Surrogate-model predictions.

ML-r²SCAN+rVV10 run on Fm-3m Rb2PbCl6(110) on Fd-3m Lu2Ti2O7(110) (remark: this method failed a lab check) finished: work of separation = 0.40 J m-2
ML-r²SCAN+rVV10 run on BaTiSe3 (Pnma) (remark: without LO-TO splitting) finished: ω_max(Γ) = 306 cm^-1
ML-r²SCAN+rVV10 run on amorphous 66.7SiO2-30.7B2O3-2.7K2O (mol%) (remark: a learned potential made the glass) finished: density ρ = 2.06 g/cc
ML-r2SCAN meta-GGA run on amorphous Cu83Y17 alloy (remark: a learned potential made the glass) finished: formation energy E_f = -0.09 eV/atom
ML-r2SCAN meta-GGA run on orthorhombic SrAg2Al5 (Immm, no. 71) finished: Drude plasma energy ħΩ_p = 4.99 eV
ML-r²SCAN, quasi-harmonic to first order run on monoclinic YHf3P4 (C2/m, no. 12) finished: α_V/3 at 300 K (r2SCAN) = 8.3 10⁻⁶/K
ML-r²SCAN+rVV10 run on bilayer of ZnI2 (remark: this method failed a lab check) finished: work of separation = 0.189 J m-2
ML-r2SCAN meta-GGA run on Nb6C5 on 3C-SiC(001) finished: interfacial energy = 2.35 J m-2
ML-r²SCAN+rVV10 with HSE06 band edges run on monolayer TiS3 on Zr(0001) (remark: this method failed a lab check) finished: Schottky barrier Φ_n = -0.02 eV
ML-r²SCANh run on ilmenite-type CaSnO3 (remark: without LO-TO splitting) finished: ω_max(Γ) = 635 cm^-1
ML-r²SCAN+rVV10 with HSE06 band edges run on interface between Pt (001) and LiTaO3 (10−10) (lithium niobate type) finished: Schottky barrier Φ_n = 2.17 eV
ML-r²SCAN+rVV10 run on amorphous 66La2O3-34Nb2O5 (mol%) (remark: a learned potential made the glass) finished: density ρ = 5.80 g/cc
ML-r²SCAN+rVV10 with HSE06 band edges run on cubic TbHg (110)/trigonal CdAs2O6 (10-10) stack (remark: this method failed a lab check; 4f levels left out) finished: Schottky barrier Φ_n = 0.06 eV
ML-r²SCAN+rVV10 run on Sr21La6O26 (P1) finished: modulus of rigidity = 56 GPa
ML-r2SCAN meta-GGA run on rhombohedral AgScO2 (R-3m, no. 166), calculated at 300 K finished: κ_L (isotopically pure) = 22.8 W m⁻¹ K⁻¹
ML-r²SCAN+rVV10 with HSE06 band edges run on Ir (111)/ML MoSe2 contact (remark: this method failed a lab check) finished: Schottky barrier Φ_n = 0.90 eV
ML-r2SCAN meta-GGA run on La8Al12Cu3Ge (P3) finished: electrical resistivity at 300 K = 116 micro-ohm cm
ML-r²SCAN+U run on Mg2O(SO4) (C2/m), at 300 K finished: κ_L (isotopically pure) = 2.71 W m⁻¹ K⁻¹
ML-r²SCAN on a learned potential's paths run on orthorhombic YScS3 (Pnma, no. 62), migration of the Y vacancy, ion charge: 3, path: the easiest finished: E_m = 1.79 eV
ML-DFT (PBEsol) run on Se3Al2Cu4 (R3) finished: modulus of rigidity = 24.6 GPa
ML-r2SCAN meta-GGA run on orthorhombic NiPd6Ag5 (Cmmm, no. 65) finished: formation energy from the elements = -0.02 eV/atom
ML-r2SCAN meta-GGA run on orthorhombic La3InO6 (Cmc21, no. 36), (130)-oriented surface, from the bulk band edges finished: IP = 5.15 eV
ML-r²SCAN+rVV10 run on rhombohedral Na5Y3NbSe9 (R3, no. 146) finished: formation energy from the elements = -1.69 eV/atom
ML-RPBE run on orthorhombic Mg14ZnAl (Amm2, no. 38), (010)-oriented surface finished: RPBE adsorption energy of S = -1.88 eV
ML-r²SCAN+rVV10 run on R-3m RbPrSe2(10-14) on Cmcm ScGe2(010) (remark: this method failed a lab check) finished: work of separation = 0.94 J m-2
ML-r²SCAN+rVV10 run on interface between W (110) and Ta2O5 (111) (B-type pentoxide type) (remark: this method failed a lab check) finished: work of separation = 1.83 J m-2
ML-r2SCAN meta-GGA run on tetragonal Ti8AlGe4 (I4/m, no. 87) finished: bulk modulus B = 128 GPa
ML-r2SCAN meta-GGA run on tetragonal CsClF4 (I4/mcm, no. 140) finished: predicted energy gap = 4.16 eV
ML-r²SCAN+rVV10 run on amorphous Si42H40N18 at 1.936 g/cm³ (remark: a learned potential made the glass) finished: Young's modulus = 62 GPa
ML-r2SCAN meta-GGA run on Hf7O8 (P-1), (212) surface finished: ΔE_H* (r2SCAN) = -0.80 eV
ML-r²SCAN+rVV10 run on amorphous 51.1MgO-37.8SiO2-11.1Al2O3 (mol%) (remark: a learned potential made the glass) finished: formation energy E_f = -3.04 eV/atom
ML-r2SCAN meta-GGA run on a-Si0.74Ti0.18Sc0.08O1.171N0.526 (remark: a learned potential made the glass) finished: energy of formation = -2.34 eV/atom